ML estimates for materials that may not exist (not calculations)

Compound & Space group & Case & Method & Remark & Result \\
\hline
Mg16ZnGa8Ag32Sn7 & R-3m & - & ML-r²SCAN & - & plasma frequency ω$_p$ 4.85 eV \\
tetragonal TaB & No. 141 & vacancy-mediated boron self-diffusion, path: the easiest & ML-r2SCAN on a learned potential's paths & - & migration barrier E$_m$ 1.80 eV \\
monoclinic TiV$_2$O$_7$ & No. 12 & - & ML-HSE & - & predicted bandgap energy 3.05 eV \\
P6$_3$/mmc Pt$_2$B(0001)/P6$_3$mc ZnO(10-10) & - & - & ML-r2SCAN+rVV10 & this method failed a lab check & W$_{sep}$ 1.94 J m⁻² \\
tetragonal ScInN & No. 129 & neutral nitrogen vacancy, N-rich & ML-r²SCAN & - & E$_f$ 3.05 eV \\
amorphous Hf47Ta38Sc15 oxide & - & - & ML-r2SCAN+rVV10 & a learned potential made the glass & Young modulus 125 GPa \\
cubic Ir & No. 225 & dilute Sn solute & ML-r²SCAN & - & ΔH$_{sol}$ (elemental solute reference) 0.57 eV \\
tetragonal CsTcO$_4$ & No. 113 & - & ML-r²SCAN & - & ε$_s$ 5.13 \\